Machine-learning estimates for possibly hypothetical materials:

When monoclinic Ga4 O12 Si3 [#12] (temperature: 300) is calculated with ML-r2SCAN, the r2SCAN-BTE orientationally averaged lattice thermal conductivity at 300 K in the isotopically pure limit is 15.2 W/(m K).

When Al2MoIr2O9 [R-3m] is calculated with ML-HSE06, the estimated band gap is 1.10 eV.

We ran ML-HSE06 on antisite zinc on the antimony sublattice in monoclinic Ba2 Bi1 Sb1 Zn1 [#11] (remark: further charges may be stable) and found that its (+/0) defect level above the top of the valence band is 0.35 eV.

When monoclinic Cs1 Cu1 O12 U2 V2 [#7] is calculated with ML-r2SCAN, the estimated band gap is 0.98 eV.